Neural-network predictions for possibly hypothetical materials

tetragonal Co-Ir-Pt-Al compound CoIr₂Pt₂Al₄ (#139) by ML-r²SCAN => predicted energy gap 0.00 eV